Formula & Space group & System & Method & Remark & (+/0) donor level above the valence band [eV] \\
\hline
Cu$_2$CdGeSe$_2$S$_2$ & Fmm2 & In$_\text{Cd}$ center & ML-DFT-HSE06 & further charges may be stable & 1.23 \\